Calculated results with some random noise added

monoclinic HfO2, (Cu_i–Ba_Hf) defect complex
functional: approximate HSE06
association energy (EF = Ev + Eg/2, energy cost of separating the pair): 0.69 eV